Compound	Symmetry	Method	Result
BiLiCl4	P2/m	ML-r2SCAN+D4	mass per unit volume 3.79 g/cm³
Ba3Pt4Mg4	Immm	ML-DFT-r2SCAN	ε2 at 0.5 eV excluding the intraband (Drude) term 47
Mn2Ga4Au3Sr2	Cmmm	ML-DFT-r2SCAN	Young's modulus 81 GPa
Bi6Au2Pd	Immm	ML-DFT-r2SCAN	mass per unit volume 11.6 g/cm³
K (110) in contact with V-terminated SrVO3 (001)	-	ML-r2SCAN+rVV10	equilibrium interfacial distance d0 1.97 Å
Ga7Mn4Ge6	Im-3m	ML-DFT-r2SCAN	maximum phonon gap width Δω_max 4 cm⁻¹
Au2BaF8	I422	ML-DFT-r2SCAN	longitudinal piezoelectric g constant maximised over direction 19 mV m/N
Sr2Ni3PtSi4	P-4m2	ML-DFT-r2SCAN	spectral reflectance R(λ) at 450 nm 43.7 %